Machine-learning estimates, not calculations

Calculations on C on Zr's site next to Zn on Zr's site in monoclinic ZrO2 [P21/c] with ML-predicted hybrid DFT (HSE06) (remark: shallow levels aren't counted) yield a transition level (4-/6-) above E_v of 5.17 eV.

Calculations on Ag on Si's site next to Ti on Si's site in ZrSiO4 [I41/amd] with estimated hybrid DFT (HSE06) (remark: shallow levels aren't counted) yield a transition level (3-/4-) above E_v of 6.02 eV.

Calculations on Ta on B's site next to Ti on B's site in BN [F-43m] with surrogate hybrid DFT (HSE06) (remark: shallow levels aren't counted) yield a double donor level (2+/+) above E_v of 2.74 eV.

Calculations on the complex formed by substitutional F on the O site and substitutional Ta on the La site in hexagonal lanthanum oxide [P3̄m1, no. 164] with surrogate hybrid DFT (HSE06) (remark: shallow levels aren't counted) yield a transition level (-/3-) above E_v of 5.07 eV.

With ML-estimated hybrid DFT (HSE06), we obtain for N on As's site next to Ta on B's site in cubic BAs [F-43m] (remark: shallow levels aren't counted) a donor level (+/0) above E_v of 1.04 eV.

With ML-estimated hybrid DFT (HSE06), we obtain for the complex formed by Ga at a substitutional site and an interstitial Mn atom in germanium (remark: shallow levels aren't counted) a donor level (+/0) above E_v of 0.55 eV.

Calculations on the complex formed by B at a substitutional site and Mg at a substitutional site in silicon with ML-hybrid DFT (HSE06) (remark: shallow levels aren't counted) yield a double acceptor level (-/2-) above E_v of 0.89 eV.

With surrogate hybrid DFT (HSE06), we obtain for the complex formed by substitutional Mo on the Ga site and a Ga vacancy in beta-gallium oxide [C2/m, no. 12] (remark: shallow levels aren't counted) an acceptor level (0/-) above E_v of 2.72 eV.

With surrogate hybrid DFT (HSE06), we obtain for the complex formed by substitutional Be on the W site and a Se interstitial in 2H-tungsten diselenide (remark: shallow levels aren't counted) an acceptor level (0/-) above E_v of 0.53 eV.

Calculations on the complex formed by substitutional Ca on the Ti site and substitutional N on the O site in anatase (titanium dioxide) with ML-predicted hybrid DFT (HSE06) (remark: shallow levels aren't counted) yield a transition level (3+/0) above E_v of 2.39 eV.

Calculations on the complex formed by substitutional C on the Te site and an interstitial O atom in zinc telluride with ML-hybrid DFT (HSE06) (remark: shallow levels aren't counted) yield a donor level (+/0) above E_v of 0.03 eV.

Calculations on C on N's site next to Sn on Al's site in wurtzite AlN [P63mc] with estimated hybrid DFT (HSE06) (remark: shallow levels aren't counted) yield a donor level (+/0) above E_v of 0.91 eV.

Calculations on the complex formed by substitutional Ta on the Zr site and substitutional Ti on the Hf site in HZO [Pc, no. 7] (compositionally ordered alloy) with ML-hybrid DFT (HSE06) (remark: shallow levels aren't counted) yield a triple acceptor level (2-/3-) above E_v of 5.38 eV.

With surrogate hybrid DFT (HSE06), we obtain for the complex formed by substitutional F on the O site and an interstitial Mn atom in bixbyite scandium oxide (remark: shallow levels aren't counted) a triple donor level (3+/2+) above E_v of 2.49 eV.

Calculations on the complex formed by substitutional C on the W site and substitutional C on the W site in 2H-tungsten disulfide with ML-hybrid DFT (HSE06) (remark: shallow levels aren't counted) yield an acceptor level (0/-) above E_v of 0.41 eV.

Calculations on F on Ge's site next to La on Si's site in zinc-blende SiGe [F-43m] (an ordered alloy) with surrogate hybrid DFT (HSE06) (remark: shallow levels aren't counted) yield an acceptor level (0/-) above E_v of 0.97 eV.